single-layer α-In2Se3 (octahedral In down) supported on Y(0001) by ML-r2SCAN+rVV10 with HSE06 band edges (remark: this method failed a lab check) => electron barrier height 0.05 eV
monolayer PbI2 on Pt3Sn(111) by ML-r2SCAN+rVV10 with HSE06 band edges (remark: this method failed a lab check) => electron barrier height 0.56 eV
single-layer ZrS3 supported on ZrTe2 by ML-r2SCAN+rVV10 with HSE06 band edges (remark: this method failed a lab check) => electron barrier height 0.36 eV
single-layer WSe2 supported on Ni(111) by ML-r2SCAN+rVV10 with HSE06 band edges (remark: this method failed a lab check) => electron barrier height 0.83 eV
single-layer arsenene supported on Ag(100) by ML-r2SCAN+rVV10 with HSE06 band edges (remark: this method failed a lab check) => electron barrier height 0.55 eV
single-layer SnO supported on NiSi2(110) by ML-r2SCAN+rVV10 with HSE06 band edges (remark: this method failed a lab check) => electron barrier height 1.51 eV
monolayer PtS2 on Ag(100) by ML-r2SCAN+rVV10 with HSE06 band edges (remark: this method failed a lab check) => electron barrier height 0.82 eV
single-layer GaTe supported on Co(0001) by ML-r2SCAN+rVV10 with HSE06 band edges (remark: this method failed a lab check) => electron barrier height 0.57 eV
single-layer PtS2 supported on Pd(100) by ML-r2SCAN+rVV10 with HSE06 band edges (remark: this method failed a lab check) => electron barrier height 1.23 eV
single-layer PdSe2 supported on graphite by ML-r2SCAN+rVV10 with HSE06 band edges (remark: this method failed a lab check) => electron barrier height 0.99 eV
monolayer MoSi2N4 on Mo(110) by ML-r2SCAN+rVV10 with HSE06 band edges (remark: this method failed a lab check) => electron barrier height -0.05 eV
single-layer phosphorene supported on Mo(110) by ML-r2SCAN+rVV10 with HSE06 band edges (remark: this method failed a lab check) => electron barrier height 0.61 eV